Estimated by a model fitted to DFT

[estimated r²SCAN+rVV10] terbium nitride (100) (Fm-3m)/Ba3In2O6(001) (I4/mmm): work of separation = 0.86 J/m²
[estimated r²SCAN+rVV10] YGe(001) (Cmcm)/zirconium(10-10) (P63/mmc): work of separation = 2.76 J/m²
[estimated r²SCAN+rVV10] tantalum trisulfide (10-2) (P21/m)/Al5C3N(0001) (P63/mmc) (remark: this method failed a lab check: work of separation): work of separation = 0.37 J/m²
[estimated r²SCAN+rVV10] tantalum diarsenide (20-1) (C2/m)/discandium carbide (0001) (P-3m1): work of separation = 3.42 J/m²
[estimated r²SCAN+rVV10] Cmcm BaPd(010) on Fm-3m LaH2(110): work of separation = 0.94 J/m²
[estimated r²SCAN+rVV10] tantalum diarsenide (20-1) (C2/m)/boron arsenate (100) (I-4) (remark: this method failed a lab check: work of separation): work of separation = 0.36 J/m²
[estimated r²SCAN+rVV10] cobalt monosilicide (110) (P213)/lutetium(10-11) (P63/mmc): work of separation = 3.85 J/m²
[estimated r²SCAN+rVV10] BaAg2(011) (Imma)/magnesium(0001) (P63/mmc): work of separation = 1.1 J/m²
[estimated r²SCAN+rVV10] titanium(0001) (P63/mmc)/copper indium sulfide (110) (I-42d) (remark: this method failed a lab check: work of separation): work of separation = 2.99 J/m²
[estimated r²SCAN+rVV10] chromium monoboride (010) (Cmcm)/rubidium manganese fluoride (100) (Pm-3m) (remark: this method failed a lab check: work of separation): work of separation = 2.1 J/m²
[estimated r²SCAN+rVV10] F-43m AlP(110) on I-42d CuAlS2(110): work of separation = 1.86 J/m²
[estimated r²SCAN+rVV10] MnIr(112) (P4/mmm)/yttrium fluoride (010) (Pnma) (remark: this method failed a lab check: work of separation): work of separation = 0.6 J/m²